Estimates for ideal, clean interfaces

{"formula": "Pm-3m CuAu3(100) on P4/nmm LaSF(001)", "xc": "ML-estimated r2SCAN+rVV10", "remark": "this method failed a lab check: work of separation", "ideal work of separation (W_sep) [J/m2]": 1.4}
{"formula": "film of Ag(110) [Fm3̄m] on WN(101̄0) [P6̄m2]", "xc": "ML-estimated r2SCAN+rVV10", "ideal work of separation (W_sep) [J/m2]": 1.4}
{"formula": "film of Ti₂C(100) [Fd3̄m] on BaAg₂(112) [Imma]", "xc": "ML-estimated r2SCAN+rVV10", "ideal work of separation (W_sep) [J/m2]": 1.8}
{"formula": "P42/mnm GeO2(100) on P-3m1 MgAl2C2(0001)", "xc": "ML-estimated r2SCAN+rVV10", "ideal work of separation (W_sep) [J/m2]": 1.3}
{"formula": "film of V(110) [Im3̄m] on IrGe(001) [Pnma]", "xc": "ML-estimated r2SCAN+rVV10", "ideal work of separation (W_sep) [J/m2]": 4.4}
{"formula": "film of VTc(111) [Pm3̄m] on SiTe₂(101̄0) [P3̄m1]", "xc": "ML-estimated r2SCAN+rVV10", "ideal work of separation (W_sep) [J/m2]": 3.1}
{"formula": "film of Y₂BiO₂(101) [I4/mmm] on Sn(110) [I4₁/amd]", "xc": "ML-estimated r2SCAN+rVV10", "ideal work of separation (W_sep) [J/m2]": 1}
{"formula": "film of TaSi₂(101̄0) [P6₄22] on Hf₂Si(211) [I4/mcm]", "xc": "ML-estimated r2SCAN+rVV10", "ideal work of separation (W_sep) [J/m2]": 3.6}
{"formula": "P-6m2 ZrTe(10-10) on P42/n Zr3Ge(100)", "xc": "ML-estimated r2SCAN+rVV10", "ideal work of separation (W_sep) [J/m2]": 1.9}
{"formula": "Pnma Cr3C2(001) on Fd-3m ZnAl2O4(100)", "xc": "ML-estimated r2SCAN+rVV10", "remark": "this method failed a lab check: work of separation", "ideal work of separation (W_sep) [J/m2]": 3}
{"formula": "film of FePt(001) [P4/mmm] on ThO₂(111) [Fm3̄m]", "xc": "ML-estimated r2SCAN+rVV10", "remark": "this method failed a lab check: work of separation", "ideal work of separation (W_sep) [J/m2]": 1.6}
{"formula": "film of YGa₂(101̄1) [P6/mmm] on Sc₅Si₃(101̄0) [P6₃/mcm]", "xc": "ML-estimated r2SCAN+rVV10", "ideal work of separation (W_sep) [J/m2]": 2.4}
{"formula": "film of TaRuSb(110) [F4̄3m] on GdAlO₃(001) [Pnma]", "xc": "ML-estimated r2SCAN+rVV10", "ideal work of separation (W_sep) [J/m2]": 1.6}
{"formula": "film of Pm(0001) [P6₃/mmc] on Ru(0001) [P6₃/mmc]", "xc": "ML-estimated r2SCAN+rVV10", "ideal work of separation (W_sep) [J/m2]": 3.9}
{"formula": "film of As₂Te₃(100) [C2/m] on CsS(011) [Immm]", "xc": "ML-estimated r2SCAN+rVV10", "ideal work of separation (W_sep) [J/m2]": 0.2}
{"formula": "film of MgPd(110) [Pm3̄m] on InTe(111) [Fm3̄m]", "xc": "ML-estimated r2SCAN+rVV10", "ideal work of separation (W_sep) [J/m2]": 1.4}
{"formula": "CoAl(110)/C49-structured TiSi₂(111)", "xc": "ML-estimated r2SCAN+rVV10", "remark": "this method has passed no lab check, and failed one on pairs that react", "separation work [J/m2]": 3.1}
{"formula": "film of Fe(100) [Im3̄m] on BaTiO₃(100) [Amm2]", "xc": "ML-estimated r2SCAN+rVV10", "remark": "this method failed a lab check: work of separation", "ideal work of separation (W_sep) [J/m2]": 3.2}
{"formula": "film of SnO₂(100) [P4₂/mnm] on PbBr₂(001) [Pnma]", "xc": "ML-estimated r2SCAN+rVV10", "ideal work of separation (W_sep) [J/m2]": 0.4}
{"formula": "film of GaF₃(011̄2) [R3̄c] on InNbO₄(010) [P2/c]", "xc": "ML-estimated r2SCAN+rVV10", "ideal work of separation (W_sep) [J/m2]": 1.2}
{"formula": "film of Zr₃O(0001) [R3̄c] on LiO(0001) [P6₃/mmc]", "xc": "ML-estimated r2SCAN+rVV10", "remark": "this method failed a lab check: work of separation", "ideal work of separation (W_sep) [J/m2]": 11.3}
{"formula": "film of WSi₂(001) [I4/mmm] on Co₂B(101) [I4/mcm]", "xc": "ML-estimated r2SCAN+rVV10", "ideal work of separation (W_sep) [J/m2]": 4.5}
{"formula": "film of Ca₃PN(110) [Pm3̄m] on Sc₂Te₃(001) [Fddd]", "xc": "ML-estimated r2SCAN+rVV10", "ideal work of separation (W_sep) [J/m2]": 1.2}
{"formula": "film of Pd₃Sn(100) [Pm3̄m] on CuBr(100) [F4̄3m]", "xc": "ML-estimated r2SCAN+rVV10", "remark": "this method failed a lab check: work of separation", "ideal work of separation (W_sep) [J/m2]": 1.3}